Machine-learning estimates, not calculations

ML-predicted HSE06 gives Y at a Hf site beside a Se_O substitution in baddeleyite-type HfO2 (remark: shallow levels aren't counted) a transition level above valence band (+5/+3) of 0.98 eV.